At the ML-r2SCAN+rVV10 with HSE06 band edges level, Tl(0001) on SnO2(100) (rutile structure) shows an n-SBH of -0.70 eV.
According to ML-r2SCAN+rVV10 with HSE06 band edges, a film of potassium(110) on hafnium silicate (100) (zircon type) has an n-SBH of 1.52 eV.
According to ML-r2SCAN+rVV10 with HSE06 band edges, a film of AgMg(110) on aluminum phosphate (10−12) (berlinite type) has an n-SBH of 2.16 eV.
According to ML-r2SCAN+rVV10 with HSE06 band edges, a film of platinum(001) on Si-ended lanthanum oxyorthosilicate (010) (X1 oxyorthosilicate type) has an n-SBH of 3.15 eV.
At the ML-r2SCAN+rVV10 with HSE06 band edges level, Pb(001) on LiYF4(112) (scheelite structure) shows an n-SBH of 3.77 eV.
At the ML-r2SCAN+rVV10 with HSE06 band edges level, a film of platinum(111) on magnesium oxide (110) (rock salt type) shows an n-SBH of 3.63 eV.
According to ML-r2SCAN+rVV10 with HSE06 band edges, a film of yttrium(0001) on lithium tantalate (11−20) (lithium niobate type) has an n-SBH of 0.74 eV.
At the ML-r2SCAN+rVV10 with HSE06 band edges level, a film of CuPd(110) on carbon(001) (diamond structure) shows an n-SBH of 4.47 eV.
According to ML-r2SCAN+rVV10 with HSE06 band edges, a film of nickel(111) on tantalum(V) nitride (110) (pseudobrookite type) has an n-SBH of 0.51 eV.
According to ML-r2SCAN+rVV10 with HSE06 band edges, Sb(0001) on LiYF4(101) (scheelite structure) has an n-SBH of 4.47 eV.
At the ML-r2SCAN+rVV10 with HSE06 band edges level, a film of titanium nitride (001) on Ti-ended calcium titanate (010) (orthorhombic perovskite type) shows an n-SBH of 0.15 eV.
According to ML-r2SCAN+rVV10 with HSE06 band edges, a film of Pt3Sn(111) on zirconia(111) (baddeleyite structure) has an n-SBH of 1.85 eV.